Rough figures, taken from calculations and perturbed at random

| compound | symmetry | case | theory | (1+/0) CTL above the VBM [eV] |
|---|---|---|---|---|
| wurtzite GaN | P63mc | Cd on Ga's site next to Si on Ga's site | approximate HSE06 | 0.4 |